a-Se<sub>0.49</sub>S<sub>0.21</sub>Sb<sub>0.19</sub>Ge<sub>0.11</sub> was studied in ML-DFT-HSE06 (remark: a learned potential made the glass), where its estimated gap without tail states equals 2.1 eV.

Within ML-DFT-r2SCAN, amorphous Si65Sc26Sr9 oxide (remark: a learned potential made the glass) is found to have an estimated band gap including tail states of 4.4 eV.

amorphous silicon magnesium oxynitride (Si<sub>0.63</sub>Mg<sub>0.37</sub>O<sub>1.419</sub>N<sub>0.14</sub>) was studied in ML-DFT-HSE06 (remark: a learned potential made the glass), where its estimated band gap including tail states equals 4.8 eV.

Within ML-DFT-HSE06, amorphous silicon yttrium oxynitride (Si<sub>0.68</sub>Y<sub>0.32</sub>O<sub>1.602</sub>N<sub>0.158</sub>) (remark: a learned potential made the glass) is found to have an estimated band gap including tail states of 5.1 eV.

a-S<sub>0.65</sub>La<sub>0.21</sub>Se<sub>0.14</sub> was studied in ML-DFT-HSE06 (remark: a learned potential made the glass), where its estimated gap without tail states equals 2.6 eV.

amorphous Si80Ti12Sc8 oxynitride with 10% N was studied in ML-DFT-r2SCAN (remark: a learned potential made the glass), where its estimated band gap including tail states equals 2.6 eV.

Within ML-r²SCAN+D3, a-Se<sub>0.53</sub>As<sub>0.41</sub>S<sub>0.06</sub> (remark: a learned potential made the glass) is found to have an estimated gap without tail states of 1.7 eV.

Within ML-r²SCAN+D3, a-Sb<sub>0.38</sub>Te<sub>0.26</sub>Ge<sub>0.23</sub>Si<sub>0.13</sub> (remark: a learned potential made the glass) is found to have an estimated gap without tail states of 1.0 eV.

Within ML-DFT-HSE06, amorphous silicon magnesium oxynitride (Si<sub>0.62</sub>Mg<sub>0.38</sub>O<sub>1.178</sub>N<sub>0.295</sub>) (remark: a learned potential made the glass) is found to have an estimated band gap including tail states of 4.5 eV.

a-Te<sub>0.66</sub>Si<sub>0.19</sub>As<sub>0.15</sub> was studied in ML-r²SCAN+D3 (remark: a learned potential made the glass), where its estimated gap without tail states equals 1.2 eV.

Within ML-DFT-HSE06, a-Se<sub>0.71</sub>Ge<sub>0.24</sub>As<sub>0.05</sub> (remark: a learned potential made the glass) is found to have an estimated gap without tail states of 2.4 eV.

amorphous silicon aluminum yttrium titanium oxynitride (Si<sub>0.42</sub>Al<sub>0.28</sub>Y<sub>0.24</sub>Ti<sub>0.06</sub>O<sub>1.099</sub>N<sub>0.427</sub>) was studied in ML-DFT-HSE06 (remark: a learned potential made the glass), where its estimated band gap including tail states equals 3.8 eV.

Within ML-DFT-r2SCAN, LaAlTiON glass (29.8 at.% La, 8.7 at.% Al, 2.9 at.% Ti, 48.6 at.% O and 10 at.% N) (remark: a learned potential made the glass) is found to have an estimated band gap including tail states of 2.9 eV.

a-Sb<sub>0.63</sub>Ge<sub>0.21</sub>Si<sub>0.16</sub> was studied in ML-DFT-HSE06 (remark: a learned potential made the glass), where its estimated gap without tail states equals 1.3 eV.

Within ML-DFT-HSE06, a-Li<sub>0.57</sub>S<sub>0.31</sub>Sb<sub>0.06</sub>Si<sub>0.06</sub> (remark: a learned potential made the glass) is found to have an estimated gap without tail states of 2.9 eV.

amorphous Si40Sr35Al21Ti4 oxide was studied in ML-DFT-HSE06 (remark: a learned potential made the glass), where its estimated band gap including tail states equals 5.0 eV.

Ge-Se-Si-Te glass (23 at.% Se, 17 at.% Si and 14 at.% Te, balance Ge) was studied in ML-DFT-HSE06 (remark: a learned potential made the glass), where its estimated gap without tail states equals 1.6 eV.

Within ML-DFT-HSE06, amorphous Si39Al36Ta25 oxynitride with 15% N (remark: a learned potential made the glass) is found to have an estimated band gap including tail states of 4.0 eV.

a-As<sub>0.27</sub>Se<sub>0.23</sub>S<sub>0.18</sub>Ge<sub>0.17</sub>Ga<sub>0.15</sub> was studied in ML-r²SCAN+D3 (remark: a learned potential made the glass), where its estimated gap without tail states equals 1.6 eV.

amorphous strontium silicon oxynitride (Sr<sub>0.5</sub>Si<sub>0.5</sub>O<sub>0.766</sub>N<sub>0.49</sub>) was studied in ML-DFT-r2SCAN (remark: a learned potential made the glass), where its estimated band gap including tail states equals 2.7 eV.

Within ML-DFT-HSE06, a-Sb<sub>0.34</sub>Ge<sub>0.26</sub>S<sub>0.25</sub>Si<sub>0.13</sub>Te<sub>0.02</sub> (remark: a learned potential made the glass) is found to have an estimated gap without tail states of 1.5 eV.

a-Si<sub>0.7</sub>Sc<sub>0.24</sub>Mg<sub>0.06</sub>O<sub>x</sub> was studied in ML-DFT-r2SCAN (remark: a learned potential made the glass), where its estimated band gap including tail states equals 4.3 eV.

amorphous Y38As33La29 oxide was studied in ML-DFT-HSE06 (remark: a learned potential made the glass), where its estimated band gap including tail states equals 5.0 eV.

a-Se<sub>0.41</sub>Si<sub>0.26</sub>S<sub>0.22</sub>Ge<sub>0.11</sub> was studied in ML-DFT-HSE06 (remark: a learned potential made the glass), where its estimated gap without tail states equals 2.7 eV.

Within ML-DFT-HSE06, a-Se<sub>0.54</sub>Ge<sub>0.39</sub>As<sub>0.07</sub> (remark: a learned potential made the glass) is found to have an estimated gap without tail states of 2.0 eV.

Within ML-DFT-r2SCAN, a-Si<sub>0.84</sub>Mg<sub>0.06</sub>Ta<sub>0.05</sub>Ti<sub>0.05</sub>O<sub>x</sub> (remark: a learned potential made the glass) is found to have an estimated band gap including tail states of 3.5 eV.

Within ML-DFT-r2SCAN, amorphous silicon strontium oxynitride (Si<sub>0.79</sub>Sr<sub>0.21</sub>O<sub>1.258</sub>N<sub>0.355</sub>) (remark: a learned potential made the glass) is found to have an estimated band gap including tail states of 3.5 eV.

Within ML-DFT-HSE06, amorphous Si73Y20La7 oxynitride with 19% N (remark: a learned potential made the glass) is found to have an estimated band gap including tail states of 4.8 eV.

amorphous Sb44Si23Te11Se22 was studied in ML-r²SCAN+D3 (remark: a learned potential made the glass), where its estimated gap without tail states equals 1.1 eV.

Within ML-DFT-HSE06, a-S<sub>0.84</sub>Sb<sub>0.09</sub>Si<sub>0.07</sub> (remark: a learned potential made the glass) is found to have an estimated gap without tail states of 2.7 eV.

a-Se<sub>0.81</sub>Sb<sub>0.12</sub>As<sub>0.07</sub> was studied in ML-r²SCAN+D3 (remark: a learned potential made the glass), where its estimated gap without tail states equals 1.3 eV.

Within ML-r²SCAN+D3, a-Se<sub>0.64</sub>Ge<sub>0.19</sub>Te<sub>0.09</sub>Si<sub>0.04</sub>As<sub>0.04</sub> (remark: a learned potential made the glass) is found to have an estimated gap without tail states of 1.7 eV.